Estimated by a model fitted to DFT

1. zinc-blende gallium arsenide (No. 216), silicon hopping between interstitial positions, q=+1: ML-estimated r2SCAN migration barrier 0.81 eV
2. wurtzite beryllium oxide (No. 186), palladium hopping between interstitial positions, q=+2: ML-predicted r2SCAN migration barrier 1.46 eV